Task: estimate the ML-r2SCAN+rVV10 result for non-crystalline (In<sub>2</sub>O<sub>3</sub>)<sub>0.31</sub>(SnO<sub>2</sub>)<sub>0.394</sub>(Ta<sub>2</sub>O<sub>5</sub>)<sub>0.099</sub>(SiO<sub>2</sub>)<sub>0.197</sub> (remark: a learned potential made the glass).
Answer: Young's modulus 105 GPa

Task: estimate the ML-r2SCAN+U result for the (0001) surface of CaMn(CO3)2 [R-3] (from the bulk band edges).
Answer: VBM depth below vacuum 5.16 eV